compound, space group, system, method, result
cubic LaO12Rh3Y4, No. 204, at 300 K, ML-r2SCAN+U, heat-capacity-weighted anharmonic phonon linewidth as a percentage of frequency 1.71
Cu5Zn2Si, I4/mmm, -, ML-DFT (r2SCAN), calculated density 8.27 g/cc
Ca6MnN5, P63/mcm, -, ML-DFT (r2SCAN), magnetic moment per atom 0.000 μ_B/atom
R3m MoS2 (0001) grown on Pm-3m BaSnO3 (100), -, -, ML-r2SCAN+rVV10, shortest film–substrate distance 2.91 Å
Sc2HfCu4Si4, Immm, -, ML-DFT (r2SCAN), single-crystal elastic constant C33 275 GPa
P4/nmm ZrS(001) on P4mm PbTiO3(100), -, -, ML-r2SCAN+rVV10, shortest film–substrate distance 2.25 Å
Sn12H16N6O20Zn, P-1, -, ML-r2SCAN+SOC, magnitude of the valence-band spin splitting 0.00 meV
monoclinic Eu2GeTe4, No. 4, -, ML-r2SCAN and HSE06, largest piezoelectric energy harvesting (PEH) figure of merit 1.18 GPa